Machine-learning estimates, not calculations

Crystal; Theory; Remark; Result
RuB2 (001)/TaIr3 (111); surrogate r²SCAN+rVV10; -; interface separation energy 4.43 J/m^2
Fm-3m Ir(111) on R-3c AlF3(10-11); surrogate r²SCAN+rVV10; this method failed a lab check: work of separation; interface separation energy 0.57 J/m^2
NiAl(110) on IrO2(101) (rutile structure); surrogate r²SCAN+rVV10; this method has passed no lab check, and failed one on pairs that react; work of interfacial separation per unit area 3.43 J/m^2
RuAl (110)/SrS2 (112); surrogate r²SCAN+rVV10; this method failed a lab check: work of separation; interface separation energy 2.15 J/m^2
Tm (10-10)/TaRu (101); surrogate r²SCAN+rVV10; -; interface separation energy 3.5 J/m^2
Zn (0001)/tetragonal ZrO2 (100); surrogate r²SCAN+rVV10; this method failed a lab check: work of separation; interface separation energy 0.84 J/m^2
Pm-3m BaZrO3(100) on F-43m LuNiSb(110); surrogate r²SCAN+rVV10; -; interface separation energy 1.67 J/m^2
MnTe (10-10)/K2PdCl6 (111); surrogate r²SCAN+rVV10; -; interface separation energy 0.27 J/m^2
Fm-3m ThP(100) on P4mm BaTiO3(100); surrogate r²SCAN+rVV10; this method failed a lab check: work of separation; interface separation energy 2.82 J/m^2
V3Sb (110)/Pt2B (0001); surrogate r²SCAN+rVV10; -; interface separation energy 5.14 J/m^2
AlB2 (10-11)/Nb2Se3 (10-1); surrogate r²SCAN+rVV10; -; interface separation energy 0.59 J/m^2
P3221 CaIr2P2(10-10) on Cc Cu2GeSe3(010); surrogate r²SCAN+rVV10; -; interface separation energy 1.39 J/m^2
TiC (100)/AlB2 (0001); surrogate r²SCAN+rVV10; -; interface separation energy 2.48 J/m^2
Rh (111)/ZnSe (110); surrogate r²SCAN+rVV10; this method failed a lab check: work of separation; interface separation energy 1.69 J/m^2
Pm-3m ScAl3(100) on P4/mmm FePt(100); surrogate r²SCAN+rVV10; -; interface separation energy 4.11 J/m^2
Pm-3m FeCo(110) on Pm-3m Ti3AlC(110); surrogate r²SCAN+rVV10; -; interface separation energy 4.54 J/m^2
Sr(111) on Ta-ended TaN(10−11) (tungsten carbide structure); surrogate r²SCAN+rVV10; this method has passed no lab check, and failed one on pairs that react; work of interfacial separation per unit area 1.98 J/m^2
hexagonal Co (10-10)/Ta2Si (211); surrogate r²SCAN+rVV10; -; interface separation energy 4.77 J/m^2
Pnma BaI2(001) on R-3m Ba3Nb2O8(0001); surrogate r²SCAN+rVV10; -; interface separation energy 0.57 J/m^2
I4/mmm NbGa3(101) on Pm-3m TmMg(100); surrogate r²SCAN+rVV10; -; interface separation energy 3.09 J/m^2
hexagonal La (0001)/NbB2 (11-20); surrogate r²SCAN+rVV10; -; interface separation energy 3.43 J/m^2
CoGe2 (201)/LaRh2 (100); surrogate r²SCAN+rVV10; -; interface separation energy 3.14 J/m^2
WSi2 (001)/WS2 (0001); surrogate r²SCAN+rVV10; this method failed a lab check: work of separation; interface separation energy 0.47 J/m^2
Mo3Si (110)/Sc2O3 (110); surrogate r²SCAN+rVV10; this method failed a lab check: work of separation; interface separation energy 2.17 J/m^2
TaO2 (100)/Hf3Al3C5 (0001); surrogate r²SCAN+rVV10; -; interface separation energy 2.6 J/m^2
Pd2Si (10−11)/Ba (110) interface; surrogate r²SCAN+rVV10; this method has passed no lab check, and failed one on pairs that react; work of interfacial separation per unit area 2.24 J/m^2
LaSb (100)/RhSi (100); surrogate r²SCAN+rVV10; -; interface separation energy 2.09 J/m^2
Fm-3m Ca(110) on P212121 BaGeO3(001); surrogate r²SCAN+rVV10; this method failed a lab check: work of separation; interface separation energy 1.02 J/m^2
YGe (001)/CaS (100); surrogate r²SCAN+rVV10; this method failed a lab check: work of separation; interface separation energy 0.92 J/m^2
P42/mnm IrO2(101) on P63/mmc Ti2AlC(0001); surrogate r²SCAN+rVV10; -; interface separation energy 6.59 J/m^2
NbO (110)/Cr (100); surrogate r²SCAN+rVV10; -; interface separation energy 1.94 J/m^2
Ti2O (0001)/Ti6Ge5 (010); surrogate r²SCAN+rVV10; -; interface separation energy 4.29 J/m^2